Machine-learning estimates, not calculations

Calculations on C2/m Ga2O3(100) on I-42d AgGaS2(101) with ML-predicted r2SCAN+rVV10 yield a work of separation W_sep of 0.42 J/m^2.
Calculations on VNi3(001) covered by PdCu3(100) with ML-predicted r2SCAN+rVV10 yield a work of separation W_sep of 5.02 J/m^2.
Calculations on InGaSb2(100) [zincblende (110)] covered by Nb5Te4(100) with ML-predicted r2SCAN+rVV10 (remark: this method failed a lab check: work of separation) yield a work of separation W_sep of 0.27 J/m^2.
Calculations on SrWO4(001) covered by YAg(100) with ML-predicted r2SCAN+rVV10 (remark: this method failed a lab check: work of separation) yield a work of separation W_sep of 1.51 J/m^2.
Calculations on CaF2(111) covered by SrHfO3(001) with ML-predicted r2SCAN+rVV10 yield a work of separation W_sep of 1.05 J/m^2.
Calculations on P6/mmm BaAg5(10-10) on P4/mmm CuAu(001) with ML-predicted r2SCAN+rVV10 yield a work of separation W_sep of 2.55 J/m^2.
With ML-predicted r2SCAN+rVV10, we obtain for CsGeI3(11-20) covered by tetragonal GeO2(100) a work of separation W_sep of 0.3 J/m^2.
Calculations on HfSi(210) covered by ZrN(100) with ML-predicted r2SCAN+rVV10 yield a work of separation W_sep of 1.73 J/m^2.
With ML-predicted r2SCAN+rVV10, we obtain for Ag2O(110) covered by Ca3PN(110) a work of separation W_sep of 2.35 J/m^2.
Calculations on Ru(0001) covered by ThIr5(0001) with ML-predicted r2SCAN+rVV10 yield a work of separation W_sep of 5.7 J/m^2.
Calculations on Li2CN2(100) covered by BaTe2(101) with ML-predicted r2SCAN+rVV10 yield a work of separation W_sep of 0.44 J/m^2.
Calculations on Ba3P2O8(0001) covered by TiSe2(0001) with ML-predicted r2SCAN+rVV10 (remark: this method failed a lab check: work of separation) yield a work of separation W_sep of 0.3 J/m^2.
Calculations on BaTe(100) covered by Cu6Sn5(100) with ML-predicted r2SCAN+rVV10 (remark: this method failed a lab check: work of separation) yield a work of separation W_sep of 0.76 J/m^2.
Calculations on YNi2(110) covered by Cd(10-10) with ML-predicted r2SCAN+rVV10 yield a work of separation W_sep of 2.53 J/m^2.
With ML-predicted r2SCAN+rVV10, we obtain for Pm-3m TbHg(110) on R-3c Al2O3(01-12) (remark: this method failed a lab check: work of separation) a work of separation W_sep of 1.61 J/m^2.
Calculations on MgWO4(010) covered by ScBO3(10-14) with ML-predicted r2SCAN+rVV10 yield a work of separation W_sep of 0.79 J/m^2.
Calculations on KErS2(10-14) covered by LaYO3(100) with ML-predicted r2SCAN+rVV10 yield a work of separation W_sep of 0.94 J/m^2.
With ML-predicted r2SCAN+rVV10, we obtain for AgScSe2(10-10) covered by MoSi2(110) (remark: this method failed a lab check: work of separation) a work of separation W_sep of 1.55 J/m^2.
Calculations on Ca(001) bonded to Zr-terminated orthorhombic perovskite-type CaZrO3(010) with ML-predicted r2SCAN+rVV10 (remark: this method failed a lab check: a work of adhesion's change between two substrates) yield a work of separation W_sep of 1.22 J/m^2.
Calculations on F-43m BP(110) on Cc Ga2Se3(010) with ML-predicted r2SCAN+rVV10 yield a work of separation W_sep of 0.92 J/m^2.
Calculations on Pm-3m YbHg(110) on P6/mmm LaZn5(11-21) with ML-predicted r2SCAN+rVV10 yield a work of separation W_sep of 2.09 J/m^2.
Calculations on CdTe(110) covered by InGaSb2(001) [zincblende (100)] with ML-predicted r2SCAN+rVV10 yield a work of separation W_sep of 0.5 J/m^2.
With ML-predicted r2SCAN+rVV10, we obtain for Ir3Si(001) covered by Bi4Se3(0001) a work of separation W_sep of 2.19 J/m^2.
Calculations on Sn(100) bonded to ZrO2(100) (polar orthorhombic hafnia type) with ML-predicted r2SCAN+rVV10 (remark: this method failed a lab check: a work of adhesion's change between two substrates) yield a work of separation W_sep of 0.48 J/m^2.
Calculations on AgAlS2(110) covered by MoP(10-10) with ML-predicted r2SCAN+rVV10 (remark: this method failed a lab check: work of separation) yield a work of separation W_sep of 0.93 J/m^2.
Calculations on Cu3Au(111) bonded to GeO2(0001) (quartz type) with ML-predicted r2SCAN+rVV10 (remark: this method failed a lab check: a work of adhesion's change between two substrates) yield a work of separation W_sep of 0.64 J/m^2.
Calculations on P213 PdGa(100) on P63mc AlN(10-10) with ML-predicted r2SCAN+rVV10 (remark: this method failed a lab check: work of separation) yield a work of separation W_sep of 2.13 J/m^2.
Calculations on Ge(110) covered by BiOBr(001) with ML-predicted r2SCAN+rVV10 yield a work of separation W_sep of 0.28 J/m^2.
Calculations on Pm-3m ThTe(100) on F-43m GaAs(110) with ML-predicted r2SCAN+rVV10 (remark: this method failed a lab check: work of separation) yield a work of separation W_sep of 2.83 J/m^2.
Calculations on CaAg(001) covered by SrMg(111) with ML-predicted r2SCAN+rVV10 yield a work of separation W_sep of 1.3 J/m^2.
Calculations on Pb(111) covered by RuAl(100) with ML-predicted r2SCAN+rVV10 yield a work of separation W_sep of 3.25 J/m^2.
Calculations on Fdd2 Y3Ge5(010) on P63/mmc WSe2(0001) with ML-predicted r2SCAN+rVV10 (remark: this method failed a lab check: work of separation) yield a work of separation W_sep of 0.46 J/m^2.